Surrogate-model predictions for known or invented materials (not calculations).

When SrY5 (Amm2) is calculated with ML-r²SCAN, the plasma frequency is 1.69 eV.
When BaNiAl (P2<sub>1</sub>3) is calculated with ML-r²SCAN, the plasma frequency is 2.83 eV.